Learned estimates of DFT results for materials that may not exist:

Calculations on Y2Nb4B6Ru6C3 (C2/m) with ML-r2SCAN meta-GGA yield a bulk modulus of 249 GPa.
Calculations on SrPd4Sb3 (No. 164) with ML-r2SCAN meta-GGA yield a bulk modulus of 81 GPa.
With ML-r2SCAN meta-GGA, we obtain for La3TiTl2TeSe2 (No. 71) a bulk modulus of 58 GPa.
Calculations on Zr4MoAl3 (No. 123) with ML-r2SCAN meta-GGA yield a bulk modulus of 120 GPa.